| Formula | Space group | Method | Bulk modulus B0 [GPa] |
|---|---|---|---|
| Tb7MoB16 | P-4m2 | ML-r2SCAN meta-GGA | 161 |
| Tm4Ir3Cu | Pmm2 | ML-r2SCAN meta-GGA | 118 |
| Ba3Zn3Sb6TeO17 | P21 | ML-r2SCAN meta-GGA | 52 |
| IrB26N27 | Pca21 | ML-r2SCAN meta-GGA | 162 |
| Mg6Ti2O9 | R-3 | ML-r2SCAN+U | 163 |
| Ni12PtSb3 | P4/mmm | ML-r2SCAN meta-GGA | 195 |
| Y3Pd2Si4 | C2/m | ML-r2SCAN meta-GGA | 109 |
| Sc2TeO2 | I4/mmm | ML-r2SCAN meta-GGA | 102 |
| Na2HPS3·5H2O | Pmn21 | ML-r2SCAN+rVV10 | 21 |
| Hf3CoIr2Bi3 | Imm2 | ML-r2SCAN meta-GGA | 143 |
| Sr2RuS18H18Br2Cl4 | P-1 | ML-r2SCAN+rVV10 | 15 |
| RbGaSe3 | R-3 | ML-r2SCAN+rVV10 | 18 |
| Gd10Lu3Sc3O24 | R-3 | ML-r2SCAN meta-GGA | 150 |
| K2MgV2O7 | P-1 | ML-r2SCAN+U | 38 |
| LiLa5Se4 | I4/m | ML-r2SCAN meta-GGA | 61 |
| Na2Tb3AgSe6 | I41md | ML-r2SCAN+rVV10 | 53 |